Estimated by a model fitted to DFT

Formula, Theory, Remark, Result
CsGeI3(11-20)/cubic CdS(110) stack, ML-predicted r2SCAN+rVV10, -, interface separation energy 0.32 J/m^2
ZrRu(110)/WSi2(101) stack, ML-predicted r2SCAN+rVV10, -, interface separation energy 3.93 J/m^2
Ag(001)/InTaO4(−111), ML-predicted r2SCAN+rVV10, this method failed a lab check: a work of adhesion's change between two substrates, work of interfacial separation per unit area 0.82 J/m^2
Pnma Pt3Ge2(001) on Pbam Y4C5(010), ML-predicted r2SCAN+rVV10, -, interface separation energy 2.26 J/m^2
YMg(110)/tetragonal BaTiO3(100) stack, ML-predicted r2SCAN+rVV10, this method failed a lab check: work of separation, interface separation energy 2.37 J/m^2
BaPd(111)/Lu(10-10) stack, ML-predicted r2SCAN+rVV10, -, interface separation energy 1.97 J/m^2
trigonal GeO2(10-11)/InSbS3(001) stack, ML-predicted r2SCAN+rVV10, -, interface separation energy 0.76 J/m^2
Sr3GaN3(0001)/PbTi3O7(101) stack, ML-predicted r2SCAN+rVV10, -, interface separation energy 1.44 J/m^2
ScPt(110)/MgGeAs2(110) stack, ML-predicted r2SCAN+rVV10, this method failed a lab check: work of separation, interface separation energy 1.85 J/m^2
ZrSi(111)/HfSe2(0001) stack, ML-predicted r2SCAN+rVV10, this method failed a lab check: work of separation, interface separation energy 0.68 J/m^2
Pnma CoB(110) on Pnma SrCO3(001), ML-predicted r2SCAN+rVV10, this method failed a lab check: work of separation, interface separation energy 1.15 J/m^2
TaO2(101)/AgAlS2(103) stack, ML-predicted r2SCAN+rVV10, this method failed a lab check: work of separation, interface separation energy 1.33 J/m^2
Fm-3m LaH2(110) on Pnma LaLuO3(100), ML-predicted r2SCAN+rVV10, this method failed a lab check: work of separation, interface separation energy 1.43 J/m^2
LuRh2(100)/FePt(100) stack, ML-predicted r2SCAN+rVV10, -, interface separation energy 3.88 J/m^2
VIr3(100)/ThN(111) stack, ML-predicted r2SCAN+rVV10, -, interface separation energy 4.8 J/m^2
Pb(001)/YB-terminated YB2(11−21), ML-predicted r2SCAN+rVV10, "this method has passed no lab check, and failed one on pairs that react", work of interfacial separation per unit area 1.3 J/m^2
NbRu(101)/Ge2ON2(110) stack, ML-predicted r2SCAN+rVV10, this method failed a lab check: work of separation, interface separation energy 3.09 J/m^2
Mo5Si3(110)/Zr(0001) stack, ML-predicted r2SCAN+rVV10, -, interface separation energy 4.1 J/m^2
RhTe(10-10)/Ru5Si3(110) stack, ML-predicted r2SCAN+rVV10, -, interface separation energy 2.62 J/m^2
YSi(001)/MoGe2(100) stack, ML-predicted r2SCAN+rVV10, -, interface separation energy 1.97 J/m^2
MgB9N(0001)/AgCoO2(0001) stack, ML-predicted r2SCAN+rVV10, -, interface separation energy 2.35 J/m^2
MnPt(101)/BeO(0001)A stack, ML-predicted r2SCAN+rVV10, this method failed a lab check: work of separation, interface separation energy 2.02 J/m^2
BaO(100)/KCl(100) stack, ML-predicted r2SCAN+rVV10, -, interface separation energy 0.25 J/m^2
I4/mmm NbGa3(101) on Immm K2PtS2(011), ML-predicted r2SCAN+rVV10, this method failed a lab check: work of separation, interface separation energy 0.69 J/m^2